Neural-network predictions for materials that may not exist (not first-principles results)

When amorphous B21.4Si18.3O43.4N16.9 is calculated with ML-r2SCAN+rVV10 (remark: a learned potential made the glass), the formation energy is -2.17 eV/atom.
When amorphous germanium-arsenic-tellurium (14 at.% Ge, 24 at.% As and 62 at.% Te) is calculated with ML-r2SCAN+rVV10 (remark: a learned potential made the glass), the formation energy is 0.09 eV/atom.
We ran ML-r2SCAN+rVV10 on amorphous Sb83Ti17 oxide (remark: a learned potential made the glass) and found that its formation energy is -1.71 eV/atom.
We ran ML-r2SCAN+rVV10 on amorphous Sn22.2Hf5.8Si3.8Zn2.4O65.9 (remark: a learned potential made the glass) and found that its formation energy is -2.19 eV/atom.
We ran ML-r2SCAN+rVV10 on amorphous Si25.9Ge5.7B2O66.3 (remark: a learned potential made the glass) and found that its formation energy is -2.73 eV/atom.
When amorphous zirconium-silicon-carbon (3 at.% Zr, 94 at.% Si and 3 at.% C, 2.481 g/cc) is calculated with ML-r2SCAN+rVV10 (remark: a learned potential made the glass), the formation energy is 0.23 eV/atom.
We ran ML-r2SCAN+rVV10 on amorphous Zn31.2In7.4Ga6.5Ca1.4O53.5 (remark: a learned potential made the glass) and found that its formation energy is -1.70 eV/atom.
When amorphous Ta84Y16 oxide is calculated with ML-r2SCAN+rVV10 (remark: a learned potential made the glass), the formation energy is -3.15 eV/atom.
We ran ML-r²SCAN on amorphous N71Y29 (remark: a learned potential made the glass) and found that its formation energy is -1.25 eV/atom.
We ran ML-r2SCAN+rVV10 on amorphous Si41Zr34Ti16Al9 oxide (remark: a learned potential made the glass) and found that its formation energy is -3.25 eV/atom.
We ran ML-r2SCAN+rVV10 on amorphous Zn19.8Ge7.8W7.8Si1.9O62.7 (remark: a learned potential made the glass) and found that its formation energy is -1.91 eV/atom.
We ran ML-r2SCAN+rVV10 on amorphous Si24.6Mg8.5Y3.7O63.2 (remark: a learned potential made the glass) and found that its formation energy is -3.06 eV/atom.
We ran ML-r2SCAN+rVV10 on amorphous Mo61Ge15Ti16P8 oxide (remark: a learned potential made the glass) and found that its formation energy is -2.34 eV/atom.
We ran ML-r2SCAN+rVV10 on amorphous germanium-tellurium-selenium (1 at.% Ge, 51 at.% Te and 48 at.% Se) (remark: a learned potential made the glass) and found that its formation energy is 0.10 eV/atom.
When amorphous nickel-zirconium-tantalum (59 at.% Ni, 31 at.% Zr and 10 at.% Ta) is calculated with ML-r²SCAN (remark: a learned potential made the glass), the formation energy is -0.27 eV/atom.
When amorphous hafnium-tin-selenium (14 at.% Hf, 12 at.% Sn and 74 at.% Se) is calculated with ML-r2SCAN+rVV10 (remark: a learned potential made the glass), the formation energy is -0.57 eV/atom.
We ran ML-r2SCAN+rVV10 on amorphous germanium-arsenic-selenium (46 at.% Ge, 11 at.% As and 43 at.% Se) (remark: a learned potential made the glass) and found that its formation energy is -0.08 eV/atom.
When amorphous barium-carbon-nitrogen (30 at.% Ba, 31 at.% C and 39 at.% N, 2.852 g/cc) is calculated with ML-r2SCAN+rVV10 (remark: a learned potential made the glass), the formation energy is -0.75 eV/atom.
When amorphous Al30.5Ba11.9O57.6 is calculated with ML-r2SCAN+rVV10 (remark: a learned potential made the glass), the formation energy is -3.26 eV/atom.
We ran ML-r2SCAN+rVV10 on amorphous germanium-tellurium-selenium (27 at.% Ge, 28 at.% Te and 45 at.% Se) (remark: a learned potential made the glass) and found that its formation energy is -0.10 eV/atom.
When amorphous Si51Te49 is calculated with ML-r2SCAN+rVV10 (remark: a learned potential made the glass), the formation energy is 0.07 eV/atom.
We ran ML-r2SCAN+rVV10 on amorphous Al86P11In3 oxide (remark: a learned potential made the glass) and found that its formation energy is -3.07 eV/atom.
When amorphous silicon-arsenic-tellurium (19 at.% Si, 13 at.% As and 68 at.% Te) is calculated with ML-r2SCAN+rVV10 (remark: a learned potential made the glass), the formation energy is 0.06 eV/atom.
When amorphous Hf25.7Si12.1O35.5N26.7 is calculated with ML-r2SCAN+rVV10 (remark: a learned potential made the glass), the formation energy is -2.58 eV/atom.